Estimated by a model fitted to DFT

Formula, System, Method, Remark, Energy of the +2/+1 transition above the valence band top [eV]
monoclinic HfO2, La on the Hf site next to an O atom at an interstitial site, ML-predicted HSE06, shallow levels aren't counted, 0.45